Estimated by a model fitted to DFT

Within ML-r2SCAN+rVV10, α-Ga(111) on a P-AuBr(001) substrate (remark: this method failed a lab check: work of separation) is found to have a work of separation of 0.4 J m⁻².

orthorhombic Pd3B(001) on a tetragonal RbAgO(110) substrate was studied in ML-r2SCAN+rVV10 (remark: this method failed a lab check: work of separation), where its work of separation equals 0.9 J m⁻².

Fm-3m Co2FeAl(100) on Pnma TiB(210) was studied in ML-r2SCAN+rVV10, where its work of separation equals 4.4 J m⁻².

Os(0001) on HfO2(001) (baddeleyite structure) was studied in ML-r2SCAN+rVV10 (remark: this method failed a lab check: a work of adhesion's change between two substrates), where its work of separation equals 1.6 J m⁻².

cubic Ta3Al2C(110) on a cubic LaCd(110) substrate was studied in ML-r2SCAN+rVV10, where its work of separation equals 2.8 J m⁻².

hexagonal NbSe2(0001) on a tetragonal Mo3B2(110) substrate was studied in ML-r2SCAN+rVV10, where its work of separation equals 2.4 J m⁻².

Within ML-r2SCAN+rVV10, monoclinic HfTe3(001) on a hexagonal NbN(10-12) substrate is found to have a work of separation of 1.9 J m⁻².

orthorhombic perovskite YScO3(100) on an orthorhombic GdScO3(100) substrate was studied in ML-r2SCAN+rVV10, where its work of separation equals 3.3 J m⁻².

Within ML-r2SCAN+rVV10, Fm-3m Ni(100) on Fm-3m ZrC(100) is found to have a work of separation of 3.1 J m⁻².

Within ML-r2SCAN+rVV10, tetragonal Cu2CdGeSe4(001) on a hexagonal SrCuAs(10-10) substrate is found to have a work of separation of 0.9 J m⁻².

Within ML-r2SCAN+rVV10, P-6m2 WC(10-10) on F-43m ZnSe(110) (remark: this method failed a lab check: work of separation) is found to have a work of separation of 0.9 J m⁻².

Within ML-r2SCAN+rVV10, orthorhombic ZnGeN2(100) on a HfO2(001) [Pbca] substrate is found to have a work of separation of 1.8 J m⁻².

Within ML-r2SCAN+rVV10, tetragonal PrOCl(001) on a cubic InP(110) substrate is found to have a work of separation of 0.4 J m⁻².

Within ML-r2SCAN+rVV10, the W(110)/PdCoO2(01−12) interface (remark: this method has passed no lab check, and failed one on pairs that react) is found to have a work of separation of 3.6 J m⁻².

Within ML-r2SCAN+rVV10, orthorhombic ZrSi(001) on a tetragonal Ti3Ge(101) substrate is found to have a work of separation of 3.7 J m⁻².

cubic Sc3InN(100) on a CsCl-type TiTc(110) substrate was studied in ML-r2SCAN+rVV10, where its work of separation equals 3.4 J m⁻².

Within ML-r2SCAN+rVV10, tetragonal TiAl3(001) on a face-centered cubic Pb(110) substrate is found to have a work of separation of 1.7 J m⁻².

Within ML-r2SCAN+rVV10, cubic HfC(100) on a cubic BaTe(100) substrate (remark: this method failed a lab check: work of separation) is found to have a work of separation of 0.6 J m⁻².

Fd-3m LaMg2(111) on P63/mmc Ho(0001) was studied in ML-r2SCAN+rVV10, where its work of separation equals 2.1 J m⁻².

Within ML-r2SCAN+rVV10, trigonal Ti6O(10-10) on a TiO2(101) [I4_1/amd] substrate (remark: this method failed a lab check: work of separation) is found to have a work of separation of 3.2 J m⁻².

Within ML-r2SCAN+rVV10, Fm-3m Li3Sb(110) on Pnma Ca3SiO(110) is found to have a work of separation of 0.9 J m⁻².

δ-TaNi3(010) on an orthorhombic CuTe(001) substrate was studied in ML-r2SCAN+rVV10, where its work of separation equals 2.1 J m⁻².

orthorhombic HfSi(001) on a cubic LaSn3(110) substrate was studied in ML-r2SCAN+rVV10, where its work of separation equals 2 J m⁻².

Within ML-r2SCAN+rVV10, orthorhombic BaAu2P4(001) on a rhombohedral RbTmO2(10-11) substrate is found to have a work of separation of 0.6 J m⁻².